Properties predicted by machine learning for known or invented materials (not calculations)

ML-r2SCAN run on AsPSe3 [Pnn2], (111) surface finished: VBM depth below vacuum = 5.53 eV
ML-r²SCAN with HSE06 band edges run on Pd₂B–GaN(0001̄) interface (remark: this method failed a lab check) finished: n-type Schottky barrier height = 0.80 eV
ML-r²SCAN+rVV10 run on Ti₅Si₄(001) grown on SrTiO₃(100), coincidence cell 2 (remark: this method failed a lab check) finished: work per unit area to separate the interface into two free surfaces = 2.31 J m-2
ML-r²SCAN+rVV10 with HSE06 band edges run on Ir(111) coating on SrF₂(111) finished: n-type Schottky barrier height = 4.30 eV
ML-r2SCAN run on Pd3 Rb2 S4 (111) surface [Fddd, No. 70] finished: CO adsorption energy (r2SCAN) = -0.82 eV
ML-r2SCAN run on Rh2 Zn9 [P2₁/c, No. 14], neutral V(Rh) center, Rh-rich finished: defect formation enthalpy ΔH_f = 1.83 eV
ML-r2SCAN run on Na4ZnSeS2 [P-1], temperature: 300 finished: κ_L (avg., isotopically pure, 300 K, r2SCAN-BTE) = 1.08 W/m·K
ML-r²SCAN+rVV10 with HSE06 band edges run on NiSi₂(110)/monolayer PtS₂ contact (remark: this method failed a lab check) finished: n-type Schottky barrier height = 0.90 eV
ML-r²SCAN+rVV10 run on amorphous In₂O₃-ZnO-SnO₂ (35.7 mol% ZnO and 9.3 mol% SnO₂, balance In₂O₃) (remark: a learned potential made the glass) finished: formation energy E_f = -1.73 eV atom⁻¹
ML-r2SCAN run on Ni2 O1 Rh4 Sc2 [Fmmm, No. 69], Ni and Rh on each other's sites, charge: 0 finished: close anti-site pair energy = -0.15 eV
ML-r²SCAN with hybrid band edges run on monolayer MoS₂ covered by a-PrScO₃ (remark: a learned potential made the glass; this method failed a lab check; 4f levels left out) finished: electron barrier height = 3.50 eV
ML-r2SCAN run on Pt2 Ru3 Y1 [P6/mmm, No. 191], neutral V(Ru) center, Ru-rich finished: defect formation enthalpy ΔH_f = 0.92 eV